These calculated values have been blurred a little, so none is exact

| Crystal | Symmetry | Case | Method | Remark | Result |
|---|---|---|---|---|---|
| monoclinic zirconium(IV) oxide | - | Ti$_{\mathrm{Zr}}$-Y$_{\mathrm{Zr}}$ | approximate DFT-HSE06 | - | binding energy (positive if they attract) (between neutral defects) 0.32 eV |
| monoclinic hafnium(IV) oxide | P2$_1$/c | Mg$_{\mathrm{Hf}}$-Y$_{\mathrm{Hf}}$ | approximate DFT-HSE06 | - | binding energy (positive if they attract) (Mg_Hf(0) + Y_Hf(-1) → Mg_Hf–Y_Hf(-1)) 0.35 eV |
| Al2O3 | R-3c | Cl migration by the vacancy mechanism, corundum, on O's site, paired with a vacancy of O, charge +1 | approximate DFT-HSE06 | At the highest saddle the closed shell isn't the lowest electronic state | migration barrier (within the (0 0 1) plane) 5.15 eV |
| diamond cubic elemental silicon | Fd$\bar{3}$m | Zn$_{\mathrm{Si}}$-Co$_{\mathrm{i}}$ | approximate DFT-HSE06 | - | binding energy (positive if they attract) (between neutral defects) 1.79 eV |